Estimates from a network trained on simulations for possibly hypothetical materials (not simulated directly):

When the Mo₃Ga/O-terminated diamond(111) interface is calculated with ML-r2SCAN meta-GGA, the interface energy is -3.28 J/m².
We ran ML-r2SCAN meta-GGA on the ZrSb₂/AlGaN₂(0001) interface and found that its interface energy is 1.10 J/m².